Rough figures, taken from calculations and perturbed at random.

Result for P in place of N at the interface of Al0.25Ga0.75N on GaN(0001) (2.85×10¹⁴ per cm²), approximate HSE level, energy of segregation to the interface from within Al0.25Ga0.75N: about -0.39 eV.
Method: approximate PBE0; property: binding energy of the complex (positive means attraction) for (C_O–F_O)^3+ formed from C_O^2+ + F_O^1+; structure: the C_O–F_O complex in alpha-aluminum oxide; value: -0.41 eV.
Q: What is the approximate HSE binding energy of the complex (positive means attraction) for neutral defects for the As_Si–V_Ge complex in zinc-blende Si0.5Ge0.5 (ordered alloy structure) (remark: As_Si–v_Ge(0) can rearrange into a lower defect; v_Ge(0) can rearrange into a lower defect)? A: about 1.4 eV.
The table lists the approximate HSE Em (3D) for Fe migration by the interstitial mechanism in Y3Al5O12 (Ia-3d, garnet, charge +3, unpaired electrons: 5) as about 0.6 eV.
Result for the Ta_Hf–N_i complex in baddeleyite-type hafnia (remark: Ta_Hf–N_i can rearrange into a lower defect; N_i can rearrange into a lower defect), approximate r²SCAN level, binding energy of the complex (positive means attraction) for (Ta_Hf–N_i)^0 formed from Ta_Hf^1+ + N_i^1-: about 0.5 eV.
We consider In migration by the vacancy mechanism in Cu (Fm-3m, fcc, on Cu's site, paired with a vacancy of Cu), for which the approximate r²SCAN highest transition-state energy among solute hops is 0.6 eV.
For a system consisting of substitutional Sc on the Al or In site at the In0.5Al0.5As/InP(001) heterointerface (areal density 1.43 × 10¹⁴ cm⁻²), the approximate HSE energy of segregation to the interface from within In0.5Al0.5As is about -0.15 eV.
Q: What is the approximate r²SCAN interface segregation energy E_seg with respect to bulk Si for the Na interstitial at the interface between Si0.75Ge0.25 and the Si(001) substrate (areal density 1.69 × 10¹⁴ cm⁻²) (remark: the alloy is an ordered stand-in)? A: -0.13 eV.
In approximate r²SCAN, the lowest energy found relative to the nearest-neighbour configuration for defects 3.15 Å apart in charge state +1 associated with the P_C–Ti_Si complex in 4H-silicon carbide (P6_3mc, no. 186) is about 0.24 eV.
The approximate r²SCAN upper bound on the 3D migration barrier for Li migration by the vacancy mechanism in BeO (P63mc, wurtzite, on Be's site, paired with a vacancy of Be, charge -3) (remark: The guest and the vacancy have formal charges of one sign, so they may repel, and be kept together only by the definition) is about 2.2 eV.
For Sb for Si in plane 2 (site 4, with 1 Co and 4 Si as neighbours) at a contact of amorphous Co0.50Si0.50 on Si, sample 2, the approximate r²SCAN (VASP, relaxed, k points: 4, spin orbit: False) change in electron Schottky barrier height is about -0.4 eV.
Approximate HSE06 + SOC | wide sample 1 of the Si/amorphous Ti0.50Si0.50 interface with Sb in place of Si at site 7 of layer 2 (surrounded by 2 Ti and 4 Si) | change in electron Schottky barrier height | -0.02 eV
At the approximate r²SCAN with hybrid band edges level, the conduction band offset (Al0.8Si0.2O1.6 relative to SiGe3) for amorphous Al0.8Si0.2O1.6 on a SiGe3 substrate (remark: a learned potential made the glass; this method failed its lab check) is about 2.68 eV.
